{"compound": "Cu2Na(AsO4)2", "space_group": "C2/m", "method": "ML-r2SCAN", "remark": "without LO-TO splitting", "maximum zone-center phonon frequency (no LO-TO splitting) [cm-1]": 883}
{"compound": "Ni₃P₂O₈", "space_group": "P2₁/c", "method": "ML-PBEsol+U", "remark": "without LO-TO splitting", "maximum zone-center phonon frequency (no LO-TO splitting) [cm-1]": 1114}
{"compound": "ZnIn2TiO6", "space_group": "R3", "method": "ML-r2SCAN", "remark": "without LO-TO splitting", "maximum zone-center phonon frequency (no LO-TO splitting) [cm-1]": 677}
{"compound": "MnZrS₃", "space_group": "P2₁/m", "method": "ML-r2SCAN", "remark": "without LO-TO splitting", "maximum zone-center phonon frequency (no LO-TO splitting) [cm-1]": 355}
{"compound": "LiYFe₂Zr₂N₆", "space_group": "Cm", "method": "ML-r2SCAN", "remark": "without LO-TO splitting", "maximum zone-center phonon frequency (no LO-TO splitting) [cm-1]": 707}
{"compound": "Mg4Be2AgGeBS9", "space_group": "Pmn21", "method": "ML-r2SCAN", "remark": "without LO-TO splitting", "maximum zone-center phonon frequency (no LO-TO splitting) [cm-1]": 661}
{"compound": "Li₂Sb₃O₅Cl₇", "space_group": "C2/c", "method": "ML-r2SCAN", "remark": "without LO-TO splitting", "maximum zone-center phonon frequency (no LO-TO splitting) [cm-1]": 846}
{"compound": "Ag₃S₄Cl", "space_group": "R3m", "method": "ML-HSEsol", "remark": "without LO-TO splitting", "maximum zone-center phonon frequency (no LO-TO splitting) [cm-1]": 497}
{"compound": "SrMgYMoO₆", "space_group": "Pc", "method": "ML-r2SCAN", "remark": "without LO-TO splitting", "maximum zone-center phonon frequency (no LO-TO splitting) [cm-1]": 766}
{"compound": "Ag₂CdGeSe₄", "space_group": "I4̄", "method": "ML-r2SCAN+rVV10", "remark": "without LO-TO splitting", "maximum zone-center phonon frequency (no LO-TO splitting) [cm-1]": 265}
{"compound": "Ga₃FeH₄O₈", "space_group": "P1̄", "method": "ML-r2SCAN+U", "remark": "without LO-TO splitting", "maximum zone-center phonon frequency (no LO-TO splitting) [cm-1]": 3317}
{"compound": "ZrMnN2", "space_group": "Pnma", "method": "ML-r2SCAN", "remark": "without LO-TO splitting", "maximum zone-center phonon frequency (no LO-TO splitting) [cm-1]": 671}
{"compound": "Mn(AsF6)2", "space_group": "P-1", "method": "ML-r2SCAN+U", "remark": "without LO-TO splitting", "maximum zone-center phonon frequency (no LO-TO splitting) [cm-1]": 749}
{"compound": "strontium zinc tungstate", "space_group": "Fmm2", "method": "ML-r2SCAN", "remark": "without LO-TO splitting", "maximum zone-center phonon frequency (no LO-TO splitting) [cm-1]": 844}
{"compound": "palladium(II) metaarsenate", "space_group": "P3̄1m", "method": "ML-r2SCAN", "remark": "without LO-TO splitting", "maximum zone-center phonon frequency (no LO-TO splitting) [cm-1]": 727}
{"compound": "Pd₂As₂O₇", "space_group": "C2/m", "method": "ML-r2SCANh", "remark": "without LO-TO splitting", "maximum zone-center phonon frequency (no LO-TO splitting) [cm-1]": 947}
{"compound": "Co₂Cu₇NiP₂H₈C₂", "space_group": "P1̄", "method": "ML-r2SCAN+rVV10", "remark": "without LO-TO splitting", "maximum zone-center phonon frequency (no LO-TO splitting) [cm-1]": 2178}
{"compound": "mercury(I) azide", "space_group": "P1̄", "method": "ML-r2SCAN", "remark": "without LO-TO splitting", "maximum zone-center phonon frequency (no LO-TO splitting) [cm-1]": 2226}
{"compound": "Cs2MgGeTe4", "space_group": "P1", "method": "ML-HSEsol", "remark": "without LO-TO splitting", "maximum zone-center phonon frequency (no LO-TO splitting) [cm-1]": 294}
{"compound": "Ba4OS3", "space_group": "Cmmm", "method": "ML-r2SCAN+rVV10", "remark": "without LO-TO splitting", "maximum zone-center phonon frequency (no LO-TO splitting) [cm-1]": 287}
{"compound": "La₄P₂O₃", "space_group": "C2/c", "method": "ML-r2SCAN", "remark": "without LO-TO splitting", "maximum zone-center phonon frequency (no LO-TO splitting) [cm-1]": 463}
{"compound": "Mg₃TiFe₇Sb₃O₂₁", "space_group": "P1", "method": "ML-r2SCAN+U", "remark": "without LO-TO splitting", "maximum zone-center phonon frequency (no LO-TO splitting) [cm-1]": 714}
{"compound": "La₃CdGaS₇", "space_group": "P6₃", "method": "ML-r2SCAN", "remark": "without LO-TO splitting", "maximum zone-center phonon frequency (no LO-TO splitting) [cm-1]": 379}
{"compound": "potassium thioarsenite", "space_group": "P2₁3", "method": "ML-r2SCAN+rVV10", "remark": "without LO-TO splitting", "maximum zone-center phonon frequency (no LO-TO splitting) [cm-1]": 365}
{"compound": "GaAg₃Sb₂Te₃S₃", "space_group": "Pmc2₁", "method": "ML-r2SCAN", "remark": "without LO-TO splitting", "maximum zone-center phonon frequency (no LO-TO splitting) [cm-1]": 317}
{"compound": "Ba15Lu9Ru7O46", "space_group": "P1", "method": "ML-r2SCAN", "remark": "without LO-TO splitting", "maximum zone-center phonon frequency (no LO-TO splitting) [cm-1]": 791}
{"compound": "NaTaS5", "space_group": "P21/c", "method": "ML-r2SCAN", "remark": "without LO-TO splitting", "maximum zone-center phonon frequency (no LO-TO splitting) [cm-1]": 515}
{"compound": "Ca₄MnSn₃Se₈", "space_group": "P4/nmm", "method": "ML-r2SCAN+rVV10", "remark": "without LO-TO splitting", "maximum zone-center phonon frequency (no LO-TO splitting) [cm-1]": 219}
{"compound": "PtGe2O5", "space_group": "P-1", "method": "ML-r2SCAN", "remark": "without LO-TO splitting", "maximum zone-center phonon frequency (no LO-TO splitting) [cm-1]": 879}
{"compound": "Pd₇S₄", "space_group": "P2₁2₁2", "method": "ML-r2SCAN", "remark": "without LO-TO splitting", "maximum zone-center phonon frequency (no LO-TO splitting) [cm-1]": 387}
{"compound": "VCrTi(PO4)3", "space_group": "C2/c", "method": "ML-r2SCAN+U", "remark": "without LO-TO splitting", "maximum zone-center phonon frequency (no LO-TO splitting) [cm-1]": 1202}
{"compound": "Na₃HfRuO₆", "space_group": "R3̄c", "method": "ML-r2SCAN", "remark": "without LO-TO splitting", "maximum zone-center phonon frequency (no LO-TO splitting) [cm-1]": 759}